Estimates, from a fitted model

# ML-estimated band gap [eV]; ML-estimated linear thermal expansion coefficient [10⁻⁶/K]
LiGa0.81In0.19Te2 1.92 11
Li1.9K0.1TeH6 (No. 225) 3.24 34
Ge0.98B0.02O2 4.86 6.8
copper metastannate (No. 148) 2.56 8
FePdBr6 1.31 25
YbB(SbO4)2 3.60 5.7
K2SeI6 (No. 14) 1.33 42
Mo0.97W0.03Se2 1.45 9